# Neural-network predictions (not calculations)

[ML-HSE06 hybrid DFT] orthorhombic Ga₄SrS₇ in Pmn2₁: estimated electronic band gap = 3.7 eV
[ML-G0W0 with spin-orbit coupling] orthorhombic CdCs₂GeS₄ in Pca2₁: estimated electronic band gap = 4.3 eV
[ML-HSE06 hybrid DFT] triclinic Sc₂CaBa₃Se₇ in P1: estimated electronic band gap = 2.3 eV
[ML-HSE06 hybrid DFT] C14H11BrO3S in P-1: estimated electronic band gap = 4.1 eV
[ML-HSE06 hybrid DFT] triclinic CoMgF₆ in P1̄: estimated electronic band gap = 3.3 eV
[ML-HSE06 hybrid DFT] triclinic W₃ZnSr₂N₆O₃ in P1̄: estimated electronic band gap = 2.9 eV
[ML-HSE06 with spin-orbit coupling] B3 aluminum antimonide: estimated electronic band gap = 1.5 eV
[ML-HSE06 hybrid DFT] CdPdH in P4/mmm: estimated electronic band gap = 0.0 eV